PbTiO3/LaScO3 on AgNbO3(001) / an ML model of a dielectric-dependent hybrid + SOC (remark: this method failed a lab check) / band offset CBM(second layer) − CBM(first layer) 2.82 eV
Bi(0001) contact to ML PdS2 / ML-r²SCAN+rVV10 / unrelaxed W_sep 0.35 J m⁻²
W(110) contact to ML SnO / ML-r²SCAN+rVV10 / unrelaxed W_sep 1.87 J m⁻²
In0.75Al0.25As0.75Sb0.25–GaAs heterointerface, pseudomorphic on In0.8125Ga0.1875As0.3125P0.6875(110) / ML-HSE06 + SOC (remark: this method failed a lab check) / band offset CBM(second layer) − CBM(first layer) -0.23 eV
Sr4TiTa3O12 (strontium titanium tantalum oxide) (P4/mcc), (Ti_Sr + Sr_Ti) defect complex, charge: 0 / ML-DFT (r2SCAN) / energy required to interchange two atoms on nearby lattice sites 4.00 eV
BaSr2Hf2Ge4 (barium strontium hafnium germanide) (P3m1), interstitial germanium diffusion, path: the easiest / ML-r²SCAN on a learned potential's paths / migration energy barrier 0.67 eV
β-Ga2O3/β-Al0.75In0.5Ga0.75O3 on β-Al0.5Ga1.5O3(001) / an ML model of a dielectric-dependent hybrid + SOC (remark: this method failed a lab check) / band offset CBM(second layer) − CBM(first layer) 0.00 eV
K2PaTe3O12 (R-3m) / ML-DFT (r2SCAN) / predicted energy band gap 0.00 eV
KHfF5 (Immm) / ML-DFT (r2SCAN) / predicted energy band gap 7.51 eV
HfMoNi2Si2 (hafnium molybdenum nickel silicide) (Pmn21) / ML-r²SCAN+rVV10 / G-modulus 118 GPa
NiGa2O4 (nickel gallate) (Imma), (121) face / ML-r²SCAN+U / surface energy σ 1.68 J m⁻²
RbKAgP (rubidium potassium silver phosphide) (P21/m) / ML-r²SCAN+rVV10 / ΔH_f -0.41 eV/atom
GaAs(110) contacted by V3B2 / ML-r²SCAN with HSE06 band edges (remark: this method failed a lab check) / n-SBH 0.48 eV
bilayer of PdO2 / ML-r²SCAN+rVV10 (remark: this method failed a lab check) / ideal work of separation 0.384 J m⁻²
PbSnO3–PbZrxSn1−xO3 (x = 0.75) heterointerface, pseudomorphic on PrScO3(001) / an ML model of a dielectric-dependent hybrid + SOC (remark: this method failed a lab check) / band offset VBM(first layer) − VBM(second layer) -0.17 eV
Ge2OTe (Pmc21), (010) face / ML-r²SCAN+D4 / surface energy σ 0.17 J m⁻²
C6H10Cl6N4Sn (P21/c) / ML-hybrid DFT (HSE06) / predicted energy band gap 4.02 eV
CuInSSe2Zr (Cmcm) / ML-DFT (r2SCAN) / G-modulus 25.8 GPa
bilayer SiH / ML-r²SCAN+rVV10 (remark: this method failed a lab check) / ideal work of separation 0.155 J m⁻²
a-Ti0.9P0.1O2.05/4H-SiC insulator-semiconductor interface / ML-r²SCAN with hybrid band edges (remark: a learned potential made the glass; this method failed a lab check) / conduction-band offset ΔE_c (insulator minus the semiconductor) -0.16 eV
Cs2LaLuS4 (cesium lanthanum lutetium sulfide) (P-3m1) / ML-r²SCAN+rVV10 / hole eff. mass 1.44 m_0
As3O24P3Sb2TiV3 (P1) / ML-r²SCAN+U / G-modulus 32.0 GPa
Zr2Se3 (zirconium selenide) (C2/c) / ML-r²SCAN+rVV10 / ω_p 3.53 eV
Na2ZnSnSe4 (sodium zinc tin selenide) (I-42m), v_Se / ML-r²SCAN with HSE06 band edges (remark: further charges may be stable) / (0/+1) donor level above the valence band 0.58 eV
InxAl1−xAs (x = 0.8125)–In0.125Al0.0625Ga0.8125Sb heterointerface, pseudomorphic on In0.25Ga0.75As(001) / ML-HSE06 + SOC (remark: this method failed a lab check) / band offset VBM(first layer) − VBM(second layer) -0.95 eV
Cl2F2InK (P4/mmm) / ML-DFT (r2SCAN) / hole eff. mass 2.01 m_0
RaCeO3 (radium cerium oxide) (Imma), (211) face / ML-DFT (r2SCAN) / surface energy σ 0.94 J m⁻²
Sr(111) in contact with HfSiO4(100) (zircon type) / ML-r²SCAN+rVV10 (remark: this method failed a lab check) / work of separation W_sep 0.98 J m⁻²
YPO4 (yttrium phosphate) (I41/amd), N_O / ML-r²SCAN with HSE06 band edges (remark: further charges may be stable) / (-1/0) acceptor level above the valence band 2.92 eV
Sc(10-10) contact to ML PdS2 / ML-r²SCAN+rVV10 / unrelaxed W_sep 7.15 J m⁻²
amorphous SiO2/HfO2 with a dipole layer of Cs oxide / ML-DFT (r2SCAN) (remark: a learned potential made the glass; this method failed a lab check; the HfO2 is largely crystalline) / threshold-voltage change (ΔV_TH) -2.185 V
CaLa2Mg3O9 (Pnma) / ML-r²SCAN+U / CBM effective mass 3.0 m_0